According to ML-r²SCAN+rVV10 with HSE06 band edges, the wurtzite-structured AlN (10−10)/Hf (0001) interface has an n-type SBH of 2.50 eV.
According to ML-r2SCAN meta-GGA, Ba1 Co1 Mo1 P2 (I-4m2) has a plasma energy of 2.47 eV.
According to ML-r2SCAN meta-GGA, F7 Hf1 Rb3 (Cm) has an average electron effective mass of 0.59 m_0.
According to ML-RPBE, the (031) Ag4 Dy3 Sn4 surface (Immm) has a DFT-RPBE OH adsorption energy of -1.44 eV.
At the ML-r2SCAN meta-GGA level, C4 Ir7 Sb6 (Cm) shows a bulk elastic modulus of 156 GPa.
At the ML-r²SCAN+rVV10 with HSE06 band edges level, the cubic PbS (100)/cubic SrO (100) heterointerface shows a hole barrier from the film into the substrate of 1.78 eV.
At the ML-r2SCAN meta-GGA level, ZrO2 with a crystalline Au3Ta metal gate (remark: a learned potential made the glass; this method failed a lab check) shows an effective work function of 4.24 eV.
At the ML model of a dielectric-dependent hybrid+SOC level, the junction between Ca0.5Ba0.5ZrO3 and Sr0.5Ba0.5HfO3 grown on La0.5Bi0.5In0.5Y0.5O3(001) (remark: this method failed a lab check) shows an electron barrier from the first layer into the second layer of 0.42 eV.
At the ML-r²SCAN with HSE06 band edges level, the PdAs2/AlN (0001) interface (remark: this method failed a lab check) shows an n-type SBH of 2.19 eV.
According to ML-r²SCAN+rVV10, BaCaLaBiO6 (P42/nnm) has an average electron effective mass of 0.71 m_0.
At the ML-r²SCAN+rVV10 with HSE06 band edges level, 1L-arsenene supported on NiSi2 (110) (remark: this method failed a lab check) shows an n-type SBH of 0.68 eV.
At the ML-r2SCAN meta-GGA level, the (110) Co3 Fe1 La4 Ni8 surface (Pm) shows a specific surface energy of 1.34 J/m2.
According to ML-r2SCAN meta-GGA, ordered Mg1.5Cd0.5Au3 (P21/m) has a formation energy from the elements of -0.43 eV per atom.
According to ML-HSE06 on a learned potential's paths, Se diffusing interstitially in Se1 Sr1 (P63mc) (path: the easiest) has a migration energy of 0.40 eV.
At the ML-r2SCAN meta-GGA level, Ni1 Sb1 Y1 (P63mc) shows a predicted band gap of 0.00 eV.
At the ML-r²SCAN+U level, the (110) surface of LiFe2F7 (P21/c) shows a specific surface energy of 0.47 J/m2.
According to ML-r²SCAN+rVV10 on a learned potential's paths, Mg vacancy migration in ordered Mg0.5Hg0.5Te (Pmc21) (ion charge: 2, path: the easiest) has a migration energy of 0.78 eV.
At the ML model of a dielectric-dependent hybrid+SOC level, the junction between NaNb0.75Ta0.25O3 and KNb0.5Ta0.5O3 grown on SrTiO3(001) (remark: this method failed a lab check) shows a hole barrier from the first layer into the second layer of -0.02 eV.
According to ML-r2SCAN meta-GGA, Bi2 Ge3 Sb5 Th2 Zr4 (I-4) has a plasma energy of 2.88 eV.
At the ML-r2SCAN meta-GGA level, Ca2Ir2In (C2/c) shows a shear modulus of 34.8 GPa.
According to ML-r²SCAN+rVV10 with HSE06 band edges, tetragonal PbTiO3 (100) covered by hexagonal PtSn (10-10) (remark: this method failed a lab check) has an n-type SBH of 0.52 eV.
According to ML-r2SCAN meta-GGA, the (111) Cs2 Mg1 Se3 Sn1 Te2 surface (P-1) has a F adsorption energy (r2SCAN) of -0.29 eV.
At the ML-r²SCAN with HSE06 band edges level, the Sc3RuC4/Ge (100) interface (remark: this method failed a lab check) shows an n-type SBH of 0.34 eV.
At the ML-r²SCAN+rVV10 level, N1 O5 Si1 Tl1 (R-3) shows a shear modulus of 15.8 GPa.
At the ML model of the study of adsorption in HSE06+D4 (starting from r²SCAN+rVV10's structures) level, the (110) surface of NaSi12 (I4/mmm) shows a hydrogen adsorption energy E_ads at the HSE06-D4 level of -0.84 eV.
At the ML-r2SCAN meta-GGA level, HfO2 with a Pt3Fe metal gate (remark: a learned potential made the glass; this method failed a lab check) shows an effective work function of 4.95 eV.
According to ML-r²SCAN+rVV10, Al1 Ge2 In1 Sn1 Te1 (Pmma) has a predicted band gap of 0.06 eV.
According to an ML model of the study of a defect (r²SCAN, against HSE06's band edges), an In dopant on a Hf site (In_Hf) in Ce1 Hf3 O8 (P1) (remark: further charges may be stable) has a defect formation energy E_f (EF at midgap, most favorable chemical potentials) of 1.12 eV.
At the ML-r2SCAN meta-GGA level, La2 P1 Te1 (R-3m) shows a ρ(300 K) of 26.8 micro-ohm cm.
At the ML-r2SCAN meta-GGA level, the (100) Ag1 La2 Nb1 surface (Amm2) shows an E_vac − EF of 2.68 eV.
At the ML-r²SCAN+rVV10 with HSE06 band edges level, orthorhombic PtO2 (110) covered by tetragonal CoSn2 (101) (remark: this method failed a lab check) shows an n-type SBH of 0.95 eV.
At the ML-r²SCAN with HSE06 band edges level, the Zr2Pd/AlN (10-10) interface (remark: this method failed a lab check) shows an n-type SBH of 2.49 eV.